Rough figures, taken from calculations and perturbed at random

{"formula": "4H-SiC", "case": "O_i interstitial", "xc": "approximate HSE06", "+1/0 thermodynamic level (from VBM) [eV]": 0.61}
{"formula": "C-type Y2O3", "case": "Si on Y's site", "xc": "approximate HSE06", "remark": "some electrons of Si_Y(-2) may be the host's own", "E(-1/-2) − E_VBM [eV]": 5.69}
{"formula": "polar orthorhombic HfO2", "case": "F on the O sublattice paired with the O_i defect at nearest-neighbour distance", "xc": "approximate HSE06", "remark": "the host may rearrange around F_O–O_i(+1); F_O–O_i(-1) has rearranged away from the named sites", "E_C − ε(+1/-1) [eV]": 4.43}
{"formula": "monoclinic ZrO2", "sg": "P21/c", "case": "F_i defect adjacent to Si on the Zr sublattice", "xc": "approximate HSE06", "remark": "Si_Zr–F_i(+1) can rearrange into a lower defect; Si_Zr–F_i can rearrange into a lower defect; the host may rearrange around Si_Zr–F_i(+1); the host may rearrange around F_i(0); F_i can rearrange into a lower defect", "binding energy of the pair in charge state +1 [eV]": 0.39}
{"formula": "zinc-blende SiGe", "sg": "F-43m", "case": "Sn on Ge's site next to a vacancy of Ge, an ordered alloy", "xc": "approximate HSE06", "remark": "Sn_Ge–v_Ge(0) can rearrange into a lower defect; Sn_Ge(0) can rearrange into a lower defect; v_Ge(0) can rearrange into a lower defect", "binding energy, neutral complex from neutral partners [eV]": 0.26}
{"formula": "α-quartz SiO2", "case": "Al_Si-B_Si complex", "xc": "approximate HSE06", "pair binding energy for a Fermi level at the conduction band's bottom [eV]": -1.09}
{"formula": "wurtzite GaN", "case": "In on Ga's site next to Li on Ga's site", "xc": "approximate HSE06", "binding energy (positive if they attract) (between neutral defects) [eV]": -0.36}
{"formula": "rhombohedral LaAlO3", "case": "vacant aluminum site beside strontium in place of one lanthanum atom", "xc": "approximate HSE06", "binding energy (Fermi level at mid-gap) [eV]": -0.22}